Formula  Space group  Case  Theory  Remark  Result
glassy 40.8Al2O3–59.2GeO2 (mol%)  -  -  ML-r²SCAN  a learned potential made the glass  static dielectric constant 8.6
W (100) contact to 1L GeSe  -  -  ML-r2SCAN+rVV10  -  unrelaxed work of separation 5.16 J/m²
Hf2 O5 Se2 Y2  I4/mmm  substitutional Zr on the Y site  ML-HSE06  further charges may be stable  transition level above valence band (+1/0) 2.18 eV
Au1 Eu1 In1  Pnma  -  ML-r²SCAN  -  shear modulus 24.2 GPa
I41/a NbO2(100) on Pbam Pb3O4(110)  -  -  ML-r2SCAN+rVV10 with HSE06 band edges  -  valence offset (film less substrate) 0.79 eV
MgBeAl6Se11  Pnma  Li on Mg's site  ML-HSE06  further charges may be stable  transition level above valence band (+1/0) 0.29 eV
ordered Hg0.5Cd0.5Te0.5Se0.5  R3m  substitutional La on the Hg site  ML-r2SCAN+rVV10 with HSE06 band edges  further charges may be stable  transition level above valence band (+1/0) 0.36 eV
Au1 Ho1(1 1 0) surface  Pm-3m  -  ML-r²SCAN  -  work function 3.37 eV
Zr3Zn3C5  P63/mmc  -  ML-PBEsol  -  estimated band gap 0.00 eV
SrAl  Cmcm  -  ML-r²SCAN  -  plasma frequency 3.02 eV
monolayer MoSSe (S side down) on Au(100)  -  -  ML-r2SCAN+rVV10 with HSE06 band edges  this method failed a lab check  electron barrier 0.51 eV
Ca1 P2 Sn2  R-3m  Sn/Ca site exchange, charge: 0  ML-r2SCAN+rVV10  -  energy to exchange two nearby atoms 1.23 eV
Al2 In3 Se4  C2/m  -  ML-r²SCAN  -  estimated band gap 0.00 eV
GaAlO3  R3c  (10-14) surface  ML-r²SCAN  -  surface energy 1.85 J/m²
InSn3Se4  P4/mmm  -  ML-r2SCAN+rVV10  -  plasma frequency 2.90 eV
Po4 Ta1 Tl3  I-43m  -  ML-r2SCAN+rVV10  -  shear modulus 7.2 GPa